Ba6Ga2Sb3As3 (space group I41cd) | ML-r²SCAN+rVV10 | bulk modulus 35.3 GPa
Zr₂Ge (space group Pnma, No. 62) | ML-DFT-r2SCAN | bulk modulus 120 GPa
Th₂CoZn₃ (space group P6₃/mmc, No. 194) | ML-DFT-r2SCAN | bulk modulus 92 GPa
Cr₆Si₆B₁₁ (space group Cmmm, No. 65) | ML-DFT-r2SCAN | bulk modulus 249 GPa
Y8CrCo15 (space group R-3m) | ML-DFT-r2SCAN | bulk modulus 105 GPa
Y₂Sb₂PdRh (space group F4̄3m, No. 216) | ML-r²SCAN+rVV10 | bulk modulus 103 GPa
Ag₂SbSe₃ (space group Pnnm, No. 58) | ML-r²SCAN+rVV10 | bulk modulus 48.2 GPa
Zr₁₂Ta₅C₁₆O₂ (space group P3̄m1, No. 164) | ML-DFT-r2SCAN | bulk modulus 252 GPa